Neural-network predictions for materials that may not exist (not simulated directly)

According to ML-HSE06, Li2LaGaS4 (P-6m2) has an estimated band gap of 2.28 eV.
According to ML-DD-r2SCANH with spin-orbit coupling, ZnBeAlPN4 (Pc) has an estimated band gap of 6.65 eV.
At the ML-HSE06 level, TiCoZnSb2 (Pmn21) shows an estimated band gap of 0.00 eV.
According to ML-HSE06, LiBiMgTe3 (P21/m) has an estimated band gap of 1.61 eV.
At the ML-HSE06 level, Sc6PtAs2Se3 (C2/m) shows an estimated band gap of 0.00 eV.
According to ML-HSEsol, Mn2Pd8S (P4/mmm) has an estimated band gap of 0.00 eV.
At the ML-HSE06 level, ZrSnGeO6 (P42nm) shows an estimated band gap of 4.07 eV.
According to ML-HSE06, KBiCl4 (P2/c) has an estimated band gap of 4.53 eV.